# Predictions of a model fitted to DFT for materials that may not exist (not first-principles results)

At the ML-r2SCAN meta-GGA level, a neutral vacant nickel site in Ni₅V₄P₄ [P4̄3m, No. 215] (Ni-rich) shows an energy of formation of 0.7 eV.
According to ML-r2SCAN meta-GGA, a neutral S vacancy in NaTlS3 [Cmc21] (S-rich) has an energy of formation of 0.2 eV.